Machine-learning estimates, not calculations

Crystal, Symmetry, System, Functional, Result
ferroelectric orthorhombic hafnium(IV) oxide, -, Ta–Ti complex (TaHf–TiHf), ML-predicted HSE06, complex binding energy (energy released on pairing) for Ta_Hf⁻⁴ + Ti_Hf⁻² → (Ta_Hf-Ti_Hf)⁻⁶ -0.87 eV
monoclinic zirconium(IV) oxide, -, Ge–P complex (GeZr–PO), ML-estimated HSE06, complex binding energy (energy released on pairing) for neutral defects 1.61 eV
3C-carborundum, -, Al–Fe complex (AlSi–FeSi), ML-HSE06, complex binding energy (energy released on pairing) for EF = Ev + Eg/2 0.01 eV
α-aluminum(III) oxide, R3̄c, Ge–In complex (GeAl–InAl), ML-predicted HSE06, complex binding energy (energy released on pairing) for Ge_Al⁺¹ + In_Al⁰ → (Ge_Al-In_Al)⁺¹ 0.06 eV
diamond cubic elemental silicon, Fd3̄m, substitutional N atom paired with interstitial vanadium, ML-predicted HSE06, complex binding energy (energy released on pairing) for EF = Ev + Eg/2 1.91 eV